Surrogate-model predictions

According to ML-predicted r2SCAN+rVV10, Fm-3m Co(111) on Fm-3m AcH2(111) has a work of separation W_sep of 2.3 J m⁻².